ML estimates for known or invented materials (not calculations):

NaGd(ClO3)4 (#1) / ML-r2SCAN / conduction-band effective mass: 30 m₀
In0.125Ga0.875N/In0.1875Al0.8125N on AlN(0001) / ML-HSE06 + spin-orbit coupling (remark: this method failed a lab check) / CBM of In0.1875Al0.8125N relative to In0.125Ga0.875N: 0.6 eV
Cu2GaAlTeS3 (#1) / ML-HSE06 with spin-orbit coupling where it matters, averaged at 300 K, over all directions / direction-averaged hole mass from HSE06: 0.8 m₀
Ni3NZn4 (#123) / ML-r2SCAN / bulk modulus K: 165 GPa
Sc2OsLa (#225) / ML-PBEsol / bulk modulus K: 83 GPa
melt-quenched amorphous 45.8SiO2-29.1SrO-11.7Al2O3-13.4TiO2 (mol%) / ML-r2SCAN+rVV10 (remark: a learned potential made the glass) / energy of formation ΔE_f: -3.2 eV/atom
MgMo2Pt2 (I-43m) / ML-LDA / shear modulus μ: 86 GPa
Ir(111)/NaCl(110) (rock salt type) stack / ML-r2SCAN+rVV10 with HSE06 band edges / E_c − E_F at the interface: 3.2 eV
Be35IrO36 (#156) / ML-HSE06 / predicted E_g: 2.9 eV
Fe3Pt deposited on ZrO2 / ML-r2SCAN (remark: a learned potential made the glass; this method failed a lab check) / effective gate work function φ_m,eff: 4.5 eV
crystalline NbYC2 deposited on ZrO2 / ML-r2SCAN (remark: a learned potential made the glass; this method failed a lab check) / effective gate work function φ_m,eff: 3.8 eV
Rb2MgH4 (#139), native Rb interstitial (Rb_i) / ML-r2SCAN with HSE06 band edges (remark: further charges may be stable) / (+1/0) defect level above the top of the valence band: 4.0 eV